Estimated by a model fitted to DFT

alpha-quartz silicon(IV) oxide (P3_221), interstitial O complexed with C at the O position
functional: surrogate HSE06
remark: shallow levels aren't counted
(−/2−) double acceptor level above the valence band: 6.69 eV

4H-carborundum (P6_3mc), Mn at an interstitial site complexed with F at the C position
functional: surrogate HSE06
binding energy (isolated defects minus complex) for F_C (q = +1) + Mn_i (q = 0) -> (F_C–Mn_i) (q = +1): 1.73 eV

diamond cubic Si (Fd-3m), Cr on Si's site next to interstitial Be
functional: ML-HSE06
remark: shallow levels aren't counted
(2+/+) double donor level above the valence band: 0.55 eV

o-hafnium(IV) oxide (Pca2_1), missing Hf atom complexed with Li at the Hf position
functional: estimated HSE06
remark: shallow levels aren't counted
(2−/3−) triple acceptor level above the valence band: 1.97 eV